Machine-learning estimates, not calculations

m-HfO₂, nearest-neighbor Nᵢ–La_Hf pair by surrogate HSE06 hybrid DFT (remark: shallow levels aren't counted) => donor ionization energy (+/0) 3.56 eV